Estimates only: a machine-learned model predicted what each named method would give, and no value below is a calculation or measurement. Some random noise has been added.

With the surrogate r2SCAN+rVV10 functional, the work of separation after relaxation for a film of Au(111) on VSi2(0001) (C40 structure) with an amount of Cl equivalent to 0.43 ML at the interface (remark: this method has passed no lab check, and failed one on pairs that react) works out to about 0.6 J/m².
The surrogate HSE06 value of the pairing energy (isolated neutral defects minus neutral pair, positive if bound) for the nearest-neighbour configuration of an extra O atom between lattice sites and In at a site normally held by Ge in SiGe, ordered as zinc blende (the real alloy is random) is 0.52 eV.
The table lists the surrogate HSE06 association energy (energy released on pairing, with all species neutral) for an interstitial Pd atom as a nearest neighbour of F occupying one O site in HfO2 (Pca21) as 0.4 eV.
In the surrogate HSE06 description of the nearest-neighbour pair of one Y atom in place of a host Si atom and substitutional La on the Ge site in SiGe, ordered as zinc blende (the real alloy is random), the pair dissociation energy (energy needed to split the neutral pair into isolated neutral defects) is about 2.60 eV.
Question: For the Pt(111)-on-Ga-ended 211 MAX-type Ti2GaC(0001) interface carrying 1.2e15 H atoms per square centimetre (remark: not checked against measurements), what is the relaxed work of adhesion in surrogate r2SCAN? Answer: 1.79 J/m2.
Note on a monovacancy with two C substituted in its first shell in germanium (remark: all defects neutral): total binding energy with surrogate HSE06 is 0.18 eV.
For the defect in Ge made by adding an extra Al atom between lattice sites to the CV complex (remark: all defects neutral), the incremental interstitial binding energy at the surrogate HSE06 level of theory is 6.0 eV.
The short answer is that the surrogate r2SCAN best-site segregation energy for the Zn/SiGe(110) heterointerface hosting a single S interstitial (remark: an idealized interface) is -2.9 eV.
Next is W(110) on B-ended Mo2B(001) (CuAl2 structure) with an amount of P equivalent to 0.56 ML where the two meet (remark: this method has passed no lab check, and failed one on pairs that react), where surrogate r2SCAN+rVV10 puts the relaxed separation energy per unit area at 1.9 J/m².
This section concerns La substituting for Mg and Sc on the Mg sublattice side by side in MgO, whose neutral-pair binding energy (positive when the pair is more stable than its separate neutral parts) in surrogate HSE06 is 0.24 eV.
The surrogate r2SCAN number for the dopant segregation energy (positive if the dopant prefers the semiconductor interior to every interface site) of substitutional P on the Si site where V2B3 (relaxed from COD 1510956) meets Si(001) (remark: an idealized interface) is -1.1 eV.
The surrogate r2SCAN prediction for the interfacial segregation energy (energy at the preferred interface site, taking the semiconductor interior as zero) of the N_Si substitutional defect at the V3Ge/Si(001) interface (remark: an idealized interface) is about -3.2 eV.
The surrogate r2SCAN+rVV10 data give the work of adhesion (energy per area to part the interface into relaxed surfaces, leaving the impurity where the energy is lower) for NiGe(011) (MnP structure) coated with Sb(0001), with 1.2e15 H atoms per square centimetre at the boundary (remark: this method has passed no lab check, and failed one on pairs that react) as 0.3 J/m2.
The entry for rutile-type RuO2(110) covered first with O at a coverage of 1/2 ML and then with Au(111) (remark: not checked against measurements) records the surrogate r2SCAN impurity-modified work of separation as 0.8 J/m².
